Machine-learning estimates for known or invented materials.

formula & space group & system & functional & remark & result \\
\hline
CaZr$_{0.75}$Ti$_{0.25}$O$_{3}$–PbHf$_{0.5}$Ti$_{0.5}$O$_{3}$ heterointerface on a (001) K$_{0.5}$Ag$_{0.5}$NbO$_{3}$ substrate & - & - & an ML model of a dielectric-dependent hybrid+SOC & this method failed a lab check & barrier height for electrons going from the first layer to the second layer -0.52 eV \\
MnCo$_{7}$ & Fm$\bar{3}$m & (111) face & ML-BEEF-vdW, on RPBE's structures & - & ΔE$_{ads}$ of H* (DFT, BEEF-vdW) -0.53 eV \\
C$_{16}$F$_{14}$N$_{2}$O$_{4}$Pb & C2/c & (11$\bar{1}$) face, from the bulk band edges & ML-r²SCAN+rVV10 & - & ionization energy 6.60 eV \\
cubic HfO$_{2}$(110) grown on MoSe$_{2}$(0001) & - & - & ML-r²SCAN+rVV10 with HSE06 band edges & - & barrier height for holes going from the film to the substrate -1.12 eV \\
Mg in the W matrix (T = 550 K) & - & - & ML-r2SCAN meta-GGA & - & grain-boundary segregation free energy ΔG$_{seg}$ -0.78 eV \\
Nb$_{2}$PSe$_{2}$ & P2$_{1}$/m & - & ML-r2SCAN meta-GGA & - & shear modulus of elasticity 53 GPa \\
AlP–Hg$_{0.6875}$Mg$_{0.3125}$Se$_{0.8125}$Te$_{0.1875}$ heterointerface on a (001) GaSb substrate & - & - & ML-HSE06+SOC & this method failed a lab check & barrier height for holes going from the first layer to the second layer 0.02 eV \\
CsMnMo2O8 & C2/m & - & ML-r²SCAN+U & - & predicted electronic band gap 1.73 eV \\
La$_{2}$AgAlSe$_{5}$ & Cmc2$_{1}$ & - & ML-r²SCAN+rVV10 & - & predicted electronic band gap 1.33 eV \\
Ag$_{2}$Al$_{2}$Te$_{3}$S & C2 & $\mathrm{Te_{S}}$, growth conditions giving the lowest defect formation energy & ML-r²SCAN with HSE06 band edges & further charges may be stable & midgap formation energy -0.04 eV \\
Ge$_{2}$SeS & Pmc2$_{1}$ & $\mathrm{Sb_{Ge}}$, growth conditions giving the lowest defect formation energy & ML-r²SCAN+rVV10 with HSE06 band edges & further charges may be stable & midgap formation energy 0.74 eV \\
KHoW$_{2}$O$_{8}$ & C2/c & (110) face, from the bulk band edges & ML-r2SCAN meta-GGA & 4f levels left out & ionization energy 7.21 eV \\
cubic C(100) with a Bi$_{2}$Te$_{3}$(0001) overlayer, coincidence cell 3 & - & - & ML-r²SCAN+rVV10 & this method failed a lab check & interfacial work of separation 0.88 J/m^2 \\
Sr$_{2}$ThSi$_{4}$O$_{12}$ & P4/nbm & - & ML-HSE06 hybrid DFT & - & optical permittivity ε$_{opt}$ 2.87 \\
NaFeCr$_{4}$O$_{8}$ & P$\bar{1}$ & - & ML-r²SCAN+U and HSE06 & - & optical permittivity ε$_{opt}$ 4.49 \\
Na$_{2}$Sn(PO$_{4}$)$_{2}$ & P$\bar{3}$ & - & ML-r2SCAN meta-GGA & - & predicted electronic band gap 4.61 eV \\